the CuAl$_{2}$(101)/PdSe(001) contact was studied in ML-r2SCAN+rVV10 with HSE06 band edges (remark: this method failed a lab check), where its electron barrier equals 0.10 eV.
a two-layer TaFe$_{2}$Te$_{2}$ slab was studied in ML-r2SCAN+rVV10 (remark: this method failed a lab check), where its work of separation equals 0.370 J/m².
Within ML-r2SCAN+rVV10 with HSE06 band edges, NiO(100) on a GaP(110) substrate, fit 2 is found to have a valence offset (film less substrate) of -0.41 eV.
Te₀.₇₅Ti₀.₂₅O₁.₄₅₅N₀.₃₆₄ glass was studied in an ML model of a learned potential, where its density equals 4.66 g/cm³.